Wherever a method is named below, the value is a machine-learned estimate of what it would give, not a calculation or measurement. Some random noise has been added.

The energy of segregation (dopant at the optimal interface site minus dopant in the semiconductor) obtained with ML-predicted r2SCAN for interstitial Al at the Ge(001) face beneath a layer of La3Se4 (remark: an idealized interface) is about -2.27 eV.
We report the ML-predicted HSE06 stepwise interstitial binding energy for a vacant site bordered by two C in substitutional positions in silicon after capturing an interstitial Fe atom (remark: all defects neutral) as about 3.3 eV.
For the binding energy (separated minus paired, all defects neutral) for Ag on the Si sublattice immediately neighbouring an empty Hf lattice site in hafnon, HfSiO4, the ML-predicted HSE06 value is 1.92 eV.
Q: What is the ML-predicted HSE06 pair binding strength (energy by which the neutral pair lies below its separate neutral constituents) for the nearest-neighbour pair of Na at an interstitial site and Ag occupying one Ge site in SiGe, ordered as zinc blende (the real alloy is random)? A: 1.3 eV.
Note that the ML-predicted r2SCAN interface segregation energy for the Mn_i defect at the interface of Si(111) with an overlayer of PtGe (MnP type) (remark: an idealized interface) is -0.89 eV.
The value we adopt for the ML-predicted HSE06 binding energy (neutral pair relative to its separate neutral parts, positive if bound) of Li at a site normally held by Si with interstitial C as its nearest neighbour in 4H-SiC is 3.9 eV.
The ML-predicted r2SCAN number for the interfacial segregation energy of the Sb-on-Si substitution where Cu meets Si(111) (remark: an idealized interface) is -0.43 eV.
In ML-predicted r2SCAN, the segregation energy (minimum dopant energy over interface sites minus its energy within the semiconductor) associated with the Cl_i defect placed at the NiSi-on-SiGe(001) interface (remark: an idealized interface) is -3.1 eV.
Note on the nearest-neighbour configuration of a vacancy left by a missing Si atom and the Co-on-Ge substitution in SiGe: binding energy (neutral pair relative to its separate neutral parts, positive if bound) with ML-predicted HSE06 is 1.6 eV.
If you need the pair binding energy (neutral charge states, negative if unbound) for Be occupying one Hf site immediately neighbouring Zn at an interstitial site in HfSiO4 (I41/amd), ML-predicted HSE06 gives 8.4 eV.
Density functional theory with ML-predicted HSE06 puts the pair binding strength (energy by which the neutral pair lies below its separate neutral constituents) for an interstitial Pd atom as a nearest neighbour of interstitial H in 3C-SiC at 2.5 eV.
Modelling silicon containing the N_i defect attached to the B4V cluster with ML-predicted HSE06, one finds that the capture energy (drop in energy on adding one neutral interstitial to the neutral cluster) is 2.4 eV.
ML-predicted r2SCAN puts the segregation energy (best interface site versus semiconductor bulk, negative values favour pile-up) for vanadium at an interstitial site placed at the YRh-on-Si(111) interface (remark: an idealized interface) at -2.1 eV.
We consider V3Ge on Si(111) with an extra Na atom between lattice sites at the interface (remark: an idealized interface), for which the ML-predicted r2SCAN solute segregation energy (energy with the dopant at its preferred interface site less that with it in the semiconductor) is about -0.7 eV.
In ML-predicted HSE06, the binding energy (neutral pair relative to its separate neutral parts, positive if bound) associated with the Cu_i defect immediately neighbouring the O_Ge substitutional defect in Ge (Fd-3m) is about 1.9 eV.
The work of separation after relaxation for Pd-ended PdCoO2(0001) (delafossite structure) coated with TiAl(101), with C at 11.7 atoms per nm² at the boundary (remark: not checked against measurements), according to ML-predicted r2SCAN, is about 3.1 J/m2.
Property: neutral-state binding energy; system: SiGe, ordered as zinc blende (the real alloy is random) containing S at a site normally held by Ge and H at a site normally held by Si as nearest neighbours; ML-predicted HSE06 value: 2.4 eV.
